Approximate values from a learned model for known or invented materials (not simulated directly).

| crystal | method | remark | result |
|---|---|---|---|
| GaAsP (P fraction 0.8125)/InAlP (In fraction 0.1875) (substrate: InP(001)) | ML-HSE06 + SOC | this method failed a lab check | conduction band discontinuity ΔEc (positive if higher in In0.1875Al0.8125P) 0.02 eV |
| AlAs/InP (substrate: GaP0.5Sb0.5(001)) | ML-HSE06 + SOC | this method failed a lab check | conduction band discontinuity ΔEc (positive if higher in InP) -0.32 eV |
| In0.5Al0.1875Ga0.3125P/InGaP (In fraction 0.5625) (substrate: GaAs(001)) | ML-HSE06 + SOC | this method failed a lab check | conduction band discontinuity ΔEc (positive if higher in In0.5625Ga0.4375P) -0.18 eV |
| InAs0.9375Sb0.0625/MgS0.625Se0.375 on In0.375Al0.625As(001) | ML-HSE06 + SOC | this method failed a lab check | conduction band discontinuity ΔEc (positive if higher in MgS0.625Se0.375) 1.29 eV |
| In0.5Ga0.5As/Hg0.3125Zn0.6875S on GaAs(001) | ML-HSE06 + SOC | this method failed a lab check | conduction band discontinuity ΔEc (positive if higher in Hg0.3125Zn0.6875S) -0.01 eV |
| InGaAs (In fraction 0.4375)/In0.5Al0.375Ga0.125As (substrate: Al0.6875Ga0.3125As(001)) | ML-HSE06 + SOC | this method failed a lab check | conduction band discontinuity ΔEc (positive if higher in In0.5Al0.375Ga0.125As) 0.32 eV |
| InAlAs (In fraction 0.5625)/ZnSTe (Te fraction 0.75) (substrate: GaAs(001)) | ML-HSE06 + SOC | this method failed a lab check | conduction band discontinuity ΔEc (positive if higher in ZnS0.25Te0.75) 0.47 eV |
| HgMgS (Hg fraction 0.4375)/Hg0.375Zn0.625S0.6875Se0.3125 (substrate: Al0.9375Ga0.0625As(001)) | ML-HSE06 + SOC | this method failed a lab check | conduction band discontinuity ΔEc (positive if higher in Hg0.375Zn0.625S0.6875Se0.3125) -0.10 eV |
| InAsP (P fraction 0.625)/In0.1875Al0.3125Ga0.5P (substrate: GaSb(001)) | ML-HSE06 + SOC | this method failed a lab check | conduction band discontinuity ΔEc (positive if higher in In0.1875Al0.3125Ga0.5P) 0.30 eV |
| InAsP (P fraction 0.625)/AlGaAs (Al fraction 0.5) (substrate: GaP(110)) | ML-HSE06 + SOC | this method failed a lab check | conduction band discontinuity ΔEc (positive if higher in Al0.5Ga0.5As) 0.56 eV |
| In0.8125Al0.0625Ga0.125As/Al0.875Ga0.125Sb on GaSb(110) | ML-HSE06 + SOC | this method failed a lab check | conduction band discontinuity ΔEc (positive if higher in Al0.875Ga0.125Sb) 1.40 eV |
| SiGe (Ge fraction 0.6875)/SiGe (Ge fraction 0.625) (substrate: Si0.40625Ge0.59375(001)) | ML-HSE06 + SOC | this method failed a lab check | conduction band discontinuity ΔEc (positive if higher in Si0.375Ge0.625) -0.05 eV |
| In0.125Al0.0625Ga0.8125As/In0.4375Ga0.5625As0.375Sb0.625 (substrate: InP(001)) | ML-HSE06 + SOC | this method failed a lab check | conduction band discontinuity ΔEc (positive if higher in In0.4375Ga0.5625As0.375Sb0.625) 0.20 eV |
| In0.375Ga0.625As0.375Sb0.625/In0.375Ga0.625As0.8125Sb0.1875 (substrate: GaSb(001)) | ML-HSE06 + SOC | this method failed a lab check | conduction band discontinuity ΔEc (positive if higher in In0.375Ga0.625As0.8125Sb0.1875) -0.30 eV |
| Ge/Al0.9375Ga0.0625As0.0625P0.9375 (substrate: ZnSe(001)) | ML-HSE06 + SOC | this method failed a lab check | conduction band discontinuity ΔEc (positive if higher in Al0.9375Ga0.0625As0.0625P0.9375) -0.36 eV |
| AlN/In0.125Al0.5Ga0.375N (substrate: GaN(0001)) | ML-HSE06 + SOC | this method failed a lab check | conduction band discontinuity ΔEc (positive if higher in In0.125Al0.5Ga0.375N) -1.22 eV |
| In0.625Al0.25Ga0.125P/In0.4375Al0.5625As0.9375Sb0.0625 (substrate: InP(001)) | ML-HSE06 + SOC | this method failed a lab check | conduction band discontinuity ΔEc (positive if higher in In0.4375Al0.5625As0.9375Sb0.0625) -0.07 eV |
| AlAs/SiGe (Ge fraction 0.34375) (substrate: Si0.8125Ge0.1875(001)) | ML-HSE06 + SOC | this method failed a lab check | conduction band discontinuity ΔEc (positive if higher in Si0.65625Ge0.34375) -0.02 eV |
| Zn0.9375Mg0.0625S0.25Se0.625Te0.125/ZnSe (substrate: ZnSe(001)) | ML-HSE06 + SOC | this method failed a lab check | conduction band discontinuity ΔEc (positive if higher in ZnSe) -0.02 eV |
| In0.0625Al0.3125Ga0.625Sb/GaAs0.4375P0.5625 on Si0.03Ge0.97(001) | ML-HSE06 + SOC | this method failed a lab check | conduction band discontinuity ΔEc (positive if higher in GaAs0.4375P0.5625) 0.07 eV |
| GaAsSb (Sb fraction 0.6875)/In0.1875Al0.5625Ga0.25As (substrate: InP(001)) | ML-HSE06 + SOC | this method failed a lab check | conduction band discontinuity ΔEc (positive if higher in In0.1875Al0.5625Ga0.25As) 0.07 eV |
| In0.25Ga0.75As0.0625P0.9375/AlGaAs (Al fraction 0.0625) (substrate: GaP0.875Sb0.125(001)) | ML-HSE06 + SOC | this method failed a lab check | conduction band discontinuity ΔEc (positive if higher in Al0.0625Ga0.9375As) -0.13 eV |
| GaAsSb (Sb fraction 0.9375)/In0.375Al0.1875Ga0.4375As (substrate: InP(110)) | ML-HSE06 + SOC | this method failed a lab check | conduction band discontinuity ΔEc (positive if higher in In0.375Al0.1875Ga0.4375As) -0.51 eV |
| GaAs/GaP (substrate: Si0.375Ge0.625(001)) | ML-HSE06 + SOC | this method failed a lab check | conduction band discontinuity ΔEc (positive if higher in GaP) -0.01 eV |
| AlAs/In0.5Al0.5As0.375P0.625 (substrate: In0.25Ga0.75As(001)) | ML-HSE06 + SOC | this method failed a lab check | conduction band discontinuity ΔEc (positive if higher in In0.5Al0.5As0.375P0.625) 0.14 eV |
| In0.3125Ga0.6875As0.125Sb0.875/Cd0.1875Mg0.8125Se0.9375Te0.0625 (substrate: GaSb(110)) | ML-HSE06 + SOC | this method failed a lab check | conduction band discontinuity ΔEc (positive if higher in Cd0.1875Mg0.8125Se0.9375Te0.0625) 0.23 eV |
| SiGe (Ge fraction 0.09375)/AlAsP (P fraction 0.625) (substrate: Si0.75Ge0.25(001)) | ML-HSE06 + SOC | this method failed a lab check | conduction band discontinuity ΔEc (positive if higher in AlAs0.375P0.625) 0.12 eV |
| HgCdS (Hg fraction 0.4375)/InP (substrate: InAs0.8125P0.1875(110)) | ML-HSE06 + SOC | this method failed a lab check | conduction band discontinuity ΔEc (positive if higher in InP) 0.43 eV |
| InAlAs (In fraction 0.1875)/GeSn (Sn fraction 0.09375) (substrate: GaAs(110)) | ML-HSE06 + SOC | this method failed a lab check | conduction band discontinuity ΔEc (positive if higher in Ge0.90625Sn0.09375) -0.20 eV |
| InAlAs (In fraction 0.75)/Al0.875Ga0.125As0.9375P0.0625 (substrate: GaAs(001)) | ML-HSE06 + SOC | this method failed a lab check | conduction band discontinuity ΔEc (positive if higher in Al0.875Ga0.125As0.9375P0.0625) 0.42 eV |
| GaAs0.9375Sb0.0625/Hg0.125Mg0.875S on Al0.375Ga0.625As(001) | ML-HSE06 + SOC | this method failed a lab check | conduction band discontinuity ΔEc (positive if higher in Hg0.125Mg0.875S) 0.08 eV |
| GeSn (Sn fraction 0.0625)/In0.125Al0.5Ga0.375As0.625P0.375 (substrate: In0.375Ga0.625As(001)) | ML-HSE06 + SOC | this method failed a lab check | conduction band discontinuity ΔEc (positive if higher in In0.125Al0.5Ga0.375As0.625P0.375) 0.43 eV |